{"compound": "a-As₄₀Te₃₀Ge₂₃Se₇", "method": "an ML model of a learned potential", "mass density [g/cm³]": 4.94}
{"compound": "a-Ga₀.₇₆Y₀.₁₂Sc₀.₀₆Al₀.₀₆O₁.₅", "method": "an ML model of a learned potential", "mass density [g/cm³]": 4.32}